## Tl2LuLa5Te10 (C2/m), temperature: 300
ML-r²SCAN results
mean κ_lat at 300 K with no phonon–isotope scattering (r2SCAN phonon BTE): 0.5 W/m·K

## Zn2GeO4 (I-42d)
ML-r2SCAN, quasi-harmonic to first order results
r2SCAN-calculated average linear thermal expansivity at T = 300 K: 3 ×10⁻⁶ K⁻¹

## Ba4Sc2Hf2O11 (P4/mmm)
ML-r²SCAN results
remark: without LO-TO splitting
highest phonon wavenumber at q = 0 (without LO–TO splitting): 783 cm⁻¹

## PaMnO6 (P4)
ML-r2SCAN+U results
high-frequency relative permittivity: 5.7